According to ML-r2SCAN+rVV10 with HSE06 band edges, ruthenium(0001)/1L-PtS2 (remark: this method failed a lab check) has an electron barrier of 1.26 eV.

According to ML-r2SCAN+rVV10 with HSE06 band edges, nickel disilicide (111)/1L-antimonene (remark: this method failed a lab check) has an electron barrier of 0.89 eV.

At the ML-r2SCAN+rVV10 with HSE06 band edges level, copper(110)/1L-PdS2 (remark: this method failed a lab check) shows an electron barrier of 0.57 eV.

According to ML-r2SCAN+rVV10 with HSE06 band edges, copper(100)/1L-GaS (remark: this method failed a lab check) has an electron barrier of 0.59 eV.

According to ML-r2SCAN+rVV10 with HSE06 band edges, molybdenum disilicide (110)/1L-WSe2 (remark: this method failed a lab check) has an electron barrier of 0.58 eV.

At the ML-r2SCAN+rVV10 with HSE06 band edges level, titanium ditelluride/1L-MoSSe (Se side down) (remark: this method failed a lab check) shows an electron barrier of 1.32 eV.

According to ML-r2SCAN+rVV10 with HSE06 band edges, vanadium disulfide/1L-Bi2Se3 (remark: this method failed a lab check) has an electron barrier of 0.09 eV.

At the ML-r2SCAN+rVV10 with HSE06 band edges level, antimony(0001)/1L-MoSSe (S side down) (remark: this method failed a lab check) shows an electron barrier of 0.13 eV.

According to ML-r2SCAN+rVV10 with HSE06 band edges, monolayer GaTe on NbN(100) (remark: this method failed a lab check) has an electron barrier of 0.28 eV.

At the ML-r2SCAN+rVV10 with HSE06 band edges level, arsenic(01-12)/1L-GaSe (remark: this method failed a lab check) shows an electron barrier of 1.06 eV.

According to ML-r2SCAN+rVV10 with HSE06 band edges, monolayer GaTe on Bi(0001) (remark: this method failed a lab check) has an electron barrier of 0.44 eV.

According to ML-r2SCAN+rVV10 with HSE06 band edges, indium(101)/1L-WSe2 (remark: this method failed a lab check) has an electron barrier of 0.52 eV.

According to ML-r2SCAN+rVV10 with HSE06 band edges, Td-WTe2/1L-MoTe2 (remark: this method failed a lab check) has an electron barrier of 0.97 eV.

At the ML-r2SCAN+rVV10 with HSE06 band edges level, Ti3C2Cl2/1L-ZrS2 (remark: this method failed a lab check) shows an electron barrier of 0.25 eV.

According to ML-r2SCAN+rVV10 with HSE06 band edges, zirconium silicon selenide/1L-PtTe2 (remark: this method failed a lab check) has an electron barrier of 0.92 eV.

According to ML-r2SCAN+rVV10 with HSE06 band edges, cobalt disilicide (111)/1L-SnO (remark: this method failed a lab check) has an electron barrier of 1.58 eV.

At the ML-r2SCAN+rVV10 with HSE06 band edges level, monolayer ZrS3 on Pt(111) (remark: this method failed a lab check) shows an electron barrier of 0.32 eV.

At the ML-r2SCAN+rVV10 with HSE06 band edges level, ruthenium aluminide (110)/1L-GaSe (remark: this method failed a lab check) shows an electron barrier of 1.00 eV.

At the ML-r2SCAN+rVV10 with HSE06 band edges level, nickel ditelluride/1L-WS2 (remark: this method failed a lab check) shows an electron barrier of 0.84 eV.

At the ML-r2SCAN+rVV10 with HSE06 band edges level, 1T-TaSe2/1L-α-In2Se3 (tetrahedral indium down) (remark: this method failed a lab check) shows an electron barrier of 0.92 eV.

At the ML-r2SCAN+rVV10 with HSE06 band edges level, silver(110)/1L-BiOI (remark: this method failed a lab check) shows an electron barrier of -0.61 eV.

According to ML-r2SCAN+rVV10 with HSE06 band edges, titanium(0001)/1L-phosphorene (remark: this method failed a lab check) has an electron barrier of 0.84 eV.

At the ML-r2SCAN+rVV10 with HSE06 band edges level, monolayer ZrSe2 on Ir(110) (remark: this method failed a lab check) shows an electron barrier of 0.48 eV.

At the ML-r2SCAN+rVV10 with HSE06 band edges level, tantalum disulfide/1L-MoS2 (remark: this method failed a lab check) shows an electron barrier of 1.71 eV.